Estimates for ideal, clean interfaces

| Formula | Method | Interfacial work of separation [J/m²] |
|---|---|---|
| trigonal PtSe2(0001)/fcc Au(110) interface | ML-predicted r²SCAN+rVV10 | 1.05 |
| orthorhombic LaInO3(001)/orthorhombic MgB7(010) interface | ML-predicted r²SCAN+rVV10 | 2.89 |
| cubic BaF2(111)/hexagonal AgCoO2(0001) interface | ML-predicted r²SCAN+rVV10 | 0.46 |
| cubic BaF2(111)/orthorhombic SrGa2Te4(110) interface | ML-predicted r²SCAN+rVV10 | 0.4 |